The following values are all machine-learning estimates of the named functional's results, rather than calculations or measurements. Some random noise has been added.

ML-r2SCAN+rVV10 predicts the relaxed work of adhesion for the molybdenum(110)/V-terminated trivanadium silicide (001) boundary decorated with B at 1/3 monolayer coverage (remark: this method has passed no lab check, and failed one on pairs that react) to be 5.29 J/m^2.
For the segregation energy of Be at a site normally held by Si where scandium diboride (relaxed from COD 1510831) meets silicon(100) (remark: an idealized interface), ML-r2SCAN meta-GGA yields about -1.94 eV.
Using ML-HSE06 hybrid DFT, we find that the binding energy of the complex for neutral pair from neutral constituents (positive = bound) for the Co_i–Mn_Si center in silicon is 1.9 eV.
Note that the ML-r2SCAN meta-GGA relaxed adhesion energy (work per area to split the interface, minimized over which surface keeps the impurity) for the interface between ruthenium(0001) and tetragonal zirconia-type hafnium oxide (001) containing 2.6 atoms of N per square nanometre (remark: not checked against measurements) is 1.0 J/m^2.
Result for a copper-for-germanium substitution complexed with the gold interstitial (Cu_Ge–Auᵢ) in zinc-blende Si₀.₅Ge₀.₅ (ordered alloy phase), ML-HSE06 hybrid DFT level, binding energy E_b for neutral pair from neutral constituents (energy cost of separating the pair): 1.50 eV.
Property: film-substrate work of separation (including relaxation, with the impurity remaining on the surface where it is more stable); system: rhodium(001) in contact with bixbyite-type indium oxide (110) across an interface containing Cl at 7.6 atoms per nm² (remark: this method failed a lab check: a work of adhesion's change between two substrates); ML-r2SCAN+rVV10 value: about 0.4 J/m^2.
We consider the Te_Ge substitutional defect at the boundary between germanium(100) and a film of tin (white tin) (remark: an idealized interface), for which the ML-r2SCAN meta-GGA segregation energy (energy change on moving the dopant from inside the semiconductor to its most stable interface site) is -2.1 eV.
In this work, the relaxed separation energy per unit area for thallium(0001) in contact with magnesium diboride (10-11) across an interface containing 11.1 atoms/nm² of N (remark: this method has passed no lab check, and failed one on pairs that react) at the ML-r2SCAN+rVV10 level is 0.9 J/m^2.
The ML-HSE06 hybrid DFT functional places the binding energy (energy released on pairing) for neutral pair from neutral constituents for the In–Li complex (In$_{\mathrm{Ge}}$–Li$_{\mathrm{i}}$) in Ge at 1.1 eV.
Within the ML-r2SCAN+rVV10 approximation, the work of separation (relaxed, with the impurity staying on whichever surface gives the lower energy) for a layer of rhenium(0001) on a substrate of molybdenum monocarbide (10-10) with an amount of C equivalent to 1/3 ML sandwiched between them (remark: this method has passed no lab check, and failed one on pairs that react) takes the value 4.25 J/m^2.
The ML-HSE06 hybrid DFT binding energy E_b (neutral pair from neutral constituents, positive means attraction) for In on Al's site next to interstitial S in zinc-blende AlAs (F-43m) is 0.60 eV.
